Ca4Cu4Si3Sb (R-3m) by ML-PBEsol with spin–orbit coupling → room-temperature resistivity 24 micro-ohm cm